Estimates for ideal, clean interfaces

crystal  method  remark  work of separation [J/m²]
Ir₂P(111) on top of Ca₂Sn(001)  ML-estimated r²SCAN+rVV10  this method failed a lab check: work of separation  2.45